Machine-learning estimates, not calculations

The nearest-neighbour configuration of one N atom in an interstitial position and an extra N atom between lattice sites in β-Ga2O3 was studied in ML-estimated HSE06 (remark: shallow levels aren't counted), where its ε(+1/0) − E_V equals 2.02 eV.

Sc at a site normally held by In immediately neighbouring Mg occupying one In site in bixbyite In2O3 was studied in ML-predicted HSE06 (remark: shallow levels aren't counted), where its energy of the 0/-1 transition above the valence band top equals 0.93 eV.

Within ML-estimated HSE06, Li on Zr's site next to interstitial Ni in monoclinic ZrO2 (remark: shallow levels aren't counted) is found to have a position of the 0/-1 level above the VBM of 1.7 eV.

Within ML-estimated HSE06, the nearest-neighbour pair of the Mg-on-Si substitution and the C_Si substitutional defect in beta-Si3N4 (remark: shallow levels aren't counted) is found to have a position of the +1/0 level above the VBM of 0.38 eV.

The Zn_Si-K_i complex in α-quartz SiO2 was studied in ML-HSE06 (remark: shallow levels aren't counted), where its position of the +1/0 level above the VBM equals 1.08 eV.

Within surrogate HSE06, Nb at a site normally held by Al in the first coordination shell of Na substituting for Al in alpha-Al2O3 (remark: shallow levels aren't counted) is found to have a transition level for 0/-1 relative to the VBM of 4.71 eV.

Substitutional manganese on the hafnium sublattice paired with substitutional phosphorus on the oxygen sublattice in monoclinic HfO2 was studied in ML-HSE06 (remark: shallow levels aren't counted), where its E(+3/+2) − E_VBM equals 2.19 eV.

Substitutional Ag on the Ga sublattice paired with an extra, interstitial Ga atom in wurtzite GaN was studied in estimated HSE06 (remark: shallow levels aren't counted), where its transition level above valence band (+2/+1) equals 0.13 eV.

Within surrogate HSE06, Mo on Si's site next to Mo on Si's site in sinoite (Si2N2O) (remark: shallow levels aren't counted) is found to have a location of ε(+2/+1) above the valence band edge of 1.72 eV.

Within ML-estimated HSE06, a pair made of a S substitutional and vanadium in an interstitial position in diamond (carbon) (remark: shallow levels aren't counted) is found to have a charge-state transition level (0/-) referenced to the VBM of 4.49 eV.

Interstitial Li next to interstitial Li in diamond cubic Si [Fd-3m] was studied in ML-HSE06 (remark: shallow levels aren't counted), where its ε(+2/0) − E_V equals 0.96 eV.

C on Al's site next to Ca on Al's site in wurtzite AlN [P63mc] was studied in ML-predicted HSE06 (remark: shallow levels aren't counted), where its transition level above valence band (-1/-2) equals 4.58 eV.

Within ML-predicted HSE06, Ti on B's site next to interstitial Ni in h-BN [P63/mmc] (remark: shallow levels aren't counted) is found to have a ε(+1/0) − E_V of 2.78 eV.

The 1NN complex of P on the Si sublattice with Cu substituting for Hf in hafnon, HfSiO4 was studied in ML-predicted HSE06 (remark: shallow levels aren't counted), where its transition level above valence band (-1/-2) equals 3.05 eV.

Within estimated HSE06, a nearest-neighbor pair of a W vacancy and B at a W site in 2H-WS2 (remark: shallow levels aren't counted) is found to have a 0/-1 thermodynamic level (from VBM) of 0.37 eV.

Within ML-HSE06, a complex of oxygen on the carbon site and titanium in place of one silicon atom in 3C-SiC (remark: shallow levels aren't counted) is found to have a thermodynamic +1/0 level above the valence band of 1.97 eV.